Surrogate-model predictions for real and hypothetical materials (not calculations):

With ML-r2SCAN+U, we obtain for Mo7La7O30 [P-1] (temp. 300 K) a monoisotopic lattice thermal conductivity of 1.90 W m-1 K-1. Calculations on Na2Ge2Se5 [Cmcm] (at 300 K) with ML-DFT-r2SCAN yield a monoisotopic lattice thermal conductivity of 0.39 W m-1 K-1. With ML-DFT-r2SCAN, we obtain for MgGd2BaO5 [Immm] (temp. 300 K) a monoisotopic lattice thermal conductivity of 3.22 W m-1 K-1. Calculations on Mg3P2 [Ia-3] (at 300 K) with ML-DFT-r2SCAN yield a monoisotopic lattice thermal conductivity of 7.0 W m-1 K-1. With ML-r2SCAN+rVV10, we obtain for Sn2Na2Se3 [C222] (temp. 300 K) a monoisotopic lattice thermal conductivity of 0.68 W m-1 K-1. With ML-r2SCAN+U, we obtain for YAlSiNiO6 [P-1] (temp. 300 K) a monoisotopic lattice thermal conductivity of 7.3 W m-1 K-1. With ML-r2SCAN+U+rVV10, we obtain for NiGa2Br8 [C2/c] (at 300 K) a monoisotopic lattice thermal conductivity of 0.66 W m-1 K-1. Calculations on Pb2Ge(CO3)2 [R-3m] (at 300 K) with ML-DFT-r2SCAN yield a monoisotopic lattice thermal conductivity of 1.29 W m-1 K-1. Calculations on Pb6CaO13 [P-1] with ML-DFT-r2SCAN yield an isotopically pure average lattice thermal conductivity at 300 K (r2SCAN, BTE) of 3.11 W m-1 K-1. With ML-r2SCAN+rVV10, we obtain for BiInRbCs2Ge [Ima2] (temperature: 300) an isotopically pure average lattice thermal conductivity at 300 K (r2SCAN, BTE) of 0.264 W m-1 K-1. With ML-r2SCAN+rVV10, we obtain for CdBa2Cl6 [C2/m] (temperature: 300) an isotopically pure average lattice thermal conductivity at 300 K (r2SCAN, BTE) of 0.80 W m-1 K-1. With ML-DFT-r2SCAN, we obtain for IrThAc2O8 [P-1] (temp. 300 K) a monoisotopic lattice thermal conductivity of 4.3 W m-1 K-1. Calculations on Cs2Sc2ZrS6 [C2/m] (at 300 K) with ML-r2SCAN+rVV10 yield a monoisotopic lattice thermal conductivity of 2.37 W m-1 K-1. Calculations on BeScAsO [P4/nmm] (temp. 300 K) with ML-DFT-r2SCAN yield a monoisotopic lattice thermal conductivity of 11.1 W m-1 K-1. With ML-r2SCAN+rVV10, we obtain for TlRbSb2Te3 [C2/m] (temperature: 300) an isotopically pure average lattice thermal conductivity at 300 K (r2SCAN, BTE) of 0.38 W m-1 K-1. With ML-DFT-r2SCAN, we obtain for Hf3Ca2O8 [C2/m] an isotopically pure average lattice thermal conductivity at 300 K (r2SCAN, BTE) of 7.3 W m-1 K-1. Calculations on Zn3SiP2Te2 [P-4m2] (temperature: 300) with ML-r2SCAN+rVV10 yield an isotopically pure average lattice thermal conductivity at 300 K (r2SCAN, BTE) of 16.1 W m-1 K-1. With ML-r2SCAN+rVV10, we obtain for Ca4SeS3 [C2/m] an isotopically pure average lattice thermal conductivity at 300 K (r2SCAN, BTE) of 10.8 W m-1 K-1. Calculations on CoLaSrS4 [P1] (temp. 300 K) with ML-r2SCAN+U yield a monoisotopic lattice thermal conductivity of 1.15 W m-1 K-1. With ML-DFT-r2SCAN, we obtain for CaMg7O8 [P3m1] (at 300 K) a monoisotopic lattice thermal conductivity of 25.4 W m-1 K-1. With ML-r2SCAN+rVV10, we obtain for Al7GaSb8 [P3m1] an isotopically pure average lattice thermal conductivity at 300 K (r2SCAN, BTE) of 40 W m-1 K-1. With ML-DFT-r2SCAN, we obtain for Mo2ZnMgN4 [R3m] an isotopically pure average lattice thermal conductivity at 300 K (r2SCAN, BTE) of 19.9 W m-1 K-1. With ML-DFT-r2SCAN, we obtain for Ba10Al2FeSb3As6 [P3m1] (at 300 K) a monoisotopic lattice thermal conductivity of 1.32 W m-1 K-1. With ML-DFT-r2SCAN, we obtain for BaHo2MgO5 [Immm] (at 300 K) a monoisotopic lattice thermal conductivity of 4.2 W m-1 K-1. With ML-DFT-r2SCAN, we obtain for Pb2CeO2(MoO4)2 [P-1] (at 300 K) a monoisotopic lattice thermal conductivity of 1.22 W m-1 K-1. Calculations on LiScO2 [Pna21] with ML-DFT-r2SCAN yield an isotopically pure average lattice thermal conductivity at 300 K (r2SCAN, BTE) of 10.6 W m-1 K-1. With ML-DFT-r2SCAN, we obtain for PbGeF6 [R-3] (temp. 300 K) a monoisotopic lattice thermal conductivity of 1.37 W m-1 K-1. With ML-DFT-r2SCAN, we obtain for AgLaGe2S6 [C2/c] an isotopically pure average lattice thermal conductivity at 300 K (r2SCAN, BTE) of 0.67 W m-1 K-1. Calculations on AgGeAsS [Pca21] (temperature: 300) with ML-DFT-r2SCAN yield an isotopically pure average lattice thermal conductivity at 300 K (r2SCAN, BTE) of 0.89 W m-1 K-1. Calculations on Ga2TeSeO8F2 [P1] (temp. 300 K) with ML-DFT-r2SCAN yield a monoisotopic lattice thermal conductivity of 3.4 W m-1 K-1. With ML-DFT-r2SCAN, we obtain for Be3Si2Ag6SnSe12 [P21] (temperature: 300) an isotopically pure average lattice thermal conductivity at 300 K (r2SCAN, BTE) of 0.46 W m-1 K-1. Calculations on La2BeO4 [Pna21] (temperature: 300) with ML-DFT-r2SCAN yield an isotopically pure average lattice thermal conductivity at 300 K (r2SCAN, BTE) of 1.61 W m-1 K-1.